Estimates, from a fitted model

CaO₃Pu [Pnma]    ML-estimated formation enthalpy    -3.4 eV per atom